Provenance: each value below was estimated by a machine-learned model emulating the named method, and none was calculated or measured. Some random noise has been added.

Evaluating the binding energy (drop in energy from two distant neutral defects to one neutral pair) for hafnon, HfSiO4 with the Cl-on-O substitution sitting right next to N on the O sublattice with ML-estimated HSE06 gives 4.9 eV.
At the ML-estimated HSE06 level, the pairwise binding energy for the first-neighbour pair formed by Cr at an interstitial site and Re occupying one Cu site in cuprite Cu2O (remark: all defects neutral) is 2.9 eV.
Going by ML-estimated HSE06, the pairwise binding energy for the 1NN complex of the vanadium interstitial with Te on the O sublattice in wurtzite BeO (remark: all defects neutral) should be 0.2 eV.
Density functional theory with ML-estimated HSE06 puts the pair dissociation energy (energy needed to split the neutral pair into isolated neutral defects) for crystalline InGaZnO4, with Ga and Zn ordered in rows with Re substituting for In sitting right next to a vacancy on the O sublattice at -0.12 eV.
ML-estimated HSE06 | substitutional S on the Se site and the C-on-Se substitution in adjacent positions in the zinc-blende ZnSe lattice | pairing energy (isolated neutral defects minus neutral pair, positive if bound) | 0.4 eV
What does ML-estimated HSE06 give for the pairwise binding energy of the Cl_O substitutional defect immediately neighbouring Te at a site normally held by O in rutile TiO2 (remark: all defects neutral)? about -0.4 eV.
For the binding energy (energy released when two neutral defects form a neutral pair) of substitutional C on the O site and one Co atom in an interstitial position on neighbouring sites in litharge-type SnO, ML-estimated HSE06 yields about 1.9 eV.
Within the ML-estimated HSE06 approximation, the binding energy for a single C atom replacing Ti with a single Au atom replacing Sr as its nearest neighbour in SrTiO3 (remark: all defects neutral) takes the value 0.9 eV.
Within ML-estimated HSE06, the pair dissociation energy (energy needed to split the neutral pair into isolated neutral defects) for Br occupying one S site as a nearest neighbour of an extra Na atom on the monolayer in monolayer WS2 comes to 1.00 eV.
ML-estimated HSE06 predicts the pair dissociation energy (energy needed to split the neutral pair into isolated neutral defects) for As at a site normally held by Se paired with a single Pt atom replacing W at nearest-neighbour distance in WSe2 (P63/mmc) to be 0.7 eV.
In the ML-estimated HSE06 description of Zr at an interstitial site and the V_Ga defect on neighbouring sites in In0.5Ga0.5As, with In and Ga in alternate (001) planes (the real alloy is mostly random), the neutral binding energy (referenced to the two isolated neutral defects, positive if pairing is favoured) is 3.50 eV.
For a pair of adjacent defects in HfSiO4 (I41/amd) comprising one Ag atom in an interstitial position and substitutional Te on the O site, the binding energy (neutral pair relative to its separate neutral parts, positive if bound) expected from ML-estimated HSE06 is 0.3 eV.
According to ML-estimated HSE06, the defect-pair binding energy for a complex of the Zr interstitial and substitutional Co on the Al site at nearest-neighbour separation in θ-Al2O3 (remark: all defects neutral) equals 4.8 eV.
For θ-Al2O3 containing substitutional Pd on the Al site and P on the O sublattice as nearest neighbours, the binding energy (drop in energy from two distant neutral defects to one neutral pair) expected from ML-estimated HSE06 is about 1.6 eV.
With the ML-estimated HSE06 functional, the pair binding energy (neutral charge states, negative if unbound) for zinc-blende InP containing the As_P substitutional defect and the F interstitial as nearest neighbours works out to 0.9 eV.
Our ML-estimated HSE06 estimate of the pairing energy (isolated neutral defects minus neutral pair, positive if bound) for the Li_i defect next to Zr on the Sc sublattice in bixbyite Sc2O3 is 0.57 eV.
